Rough figures, taken from calculations and perturbed at random

Formula  Symmetry  System  Theory  Remark  Result
In0.5Ga0.5As, with In and Ga in alternate (001) planes (the real alloy is mostly random)  -  C at a site normally held by As as a nearest neighbour of C substituting for As  approximate HSE06  the host may rearrange around C_As–C_As(0)  neutral complex dissociation energy 0.48 eV
α-quartz SiO2  -  As_int with charge +1, unpaired electrons: 2  approximate r2SCAN  The lowest form's or the saddle's largest moves, in the smaller cell and then in HSE06, add up to over 0.8 Å, so HSE06's value is less sure  migration barrier (along [0 0 1]) 0.43 eV
germanium  -  Cr interstitial, q = +1, unpaired electrons: 5  approximate r2SCAN  -  hopping barrier for long-range diffusion (in all three dimensions) 0.06 eV
4H-SiC  -  vacancy of Si next to interstitial O  approximate HSE06  v_Si–O_i(0) can rearrange into a lower defect; v_Si–O_i can rearrange into a lower defect  transition level above valence band (0/-1) 2.1 eV
wurtzite GaN  -  C_Ga-Sn_Ga complex  approximate HSE06  -  complex binding energy with E_F at the conduction band's bottom 1.41 eV
HfZrO4  Pc  migration of interstitial B, ordered ferroelectric, charge -1  approximate r2SCAN  -  hopping barrier for long-range diffusion (along [0 0 1]) 1.57 eV
cubic BN  -  Si_B bound to a nearest-neighbour B vacancy in the -2 charge state  approximate HSE06  -  migration barrier (in all three dimensions) 3.44 eV
α-Al2O3  -  interstitial H beside substitutional La on the Al sublattice  approximate HSE06  the host may rearrange around La_Al–H_i(+3)  +3/+2 level, VBM-referenced 0.02 eV